Machine-learning estimates, not calculations

ML-predicted r2SCAN+rVV10 run on GaAs(110) (F4̄3m) with a NbRh₃(110) (Pm3̄m) overlayer (remark: this method failed a lab check: work of separation) finished: ideal work of separation = 3.2 J/m^2
ML-predicted r2SCAN+rVV10 run on NdSF(001) (P4/nmm) with a BaMoO₃(100) (Pm3̄m) overlayer (remark: this method failed a lab check: work of separation) finished: ideal work of separation = 1.6 J/m^2
ML-predicted r2SCAN+rVV10 run on CaTiO₃(001) (Pnma) with a Cu₂GeSe₃(010) (Cc) overlayer finished: ideal work of separation = 0.9 J/m^2
ML-predicted r2SCAN+rVV10 run on La(001) on Li2O(111) (antifluorite structure) (remark: this method failed a lab check: a work of adhesion's change between two substrates) finished: ideal work of separation = 0.5 J/m^2
ML-predicted r2SCAN+rVV10 run on SrBiO₃(011) (P2₁/c) with a CaNb₂O₆(100) (Pbcn) overlayer finished: ideal work of separation = 1.4 J/m^2
ML-predicted r2SCAN+rVV10 run on Ti₅Se₄(100) (I4/m) with an Au(110) (Fm3̄m) overlayer finished: ideal work of separation = 1.6 J/m^2
ML-predicted r2SCAN+rVV10 run on I4/m Ti5Te4(100) on P2/c ScTaO4(110) (remark: this method failed a lab check: work of separation) finished: ideal work of separation = 0.8 J/m^2
ML-predicted r2SCAN+rVV10 run on RbSmSe₂(101̄1) (R3̄m) with a CrSb(101̄0) (P6₃/mmc) overlayer (remark: this method failed a lab check: work of separation) finished: ideal work of separation = 0.5 J/m^2
ML-predicted r2SCAN+rVV10 run on Na(100) (Im3̄m) with a Ti(0001) (P6₃/mmc) overlayer finished: ideal work of separation = 1.2 J/m^2
ML-predicted r2SCAN+rVV10 run on CuGaSe₂(110) (I4̄2d) with a Zr₅Ge₃(101̄0) (P6₃/mcm) overlayer (remark: this method failed a lab check: work of separation) finished: ideal work of separation = 2.5 J/m^2
ML-predicted r2SCAN+rVV10 run on GaAs(111)B (F4̄3m) with a LaOF(101) (P4/nmm) overlayer finished: ideal work of separation = 0.9 J/m^2
ML-predicted r2SCAN+rVV10 run on BiF₃(100) (Pnma) with a Ba₂ZnAs₂(010) (Ibam) overlayer finished: ideal work of separation = 1.2 J/m^2